Surrogate-model predictions

Formula  Theory  Work of separation per unit area [J/m^2]
Mo2N(101) on top of CuAu3(111)  estimated r2SCAN+rVV10  4.1